Estimated by a model fitted to DFT

When Ba on Hf's site next to La on Hf's site in monoclinic HfO2 (space group P21/c) is calculated with ML-HSE06, the binding energy, neutral complex from neutral partners is 0.7 eV. We ran surrogate HSE06 hybrid DFT on vanadium (V, which isn't a vacancy) on Si's site next to interstitial Cl in 4H-SiC (space group P63mc) (remark: shallow levels aren't counted) and found that its transition level (0/2-) below Ec is 0.28 eV. We ran ML-predicted HSE06 on the Si_Al-Li_i complex in sapphire (Al2O3) and found that its binding energy with pair and constituents neutral is 3.1 eV.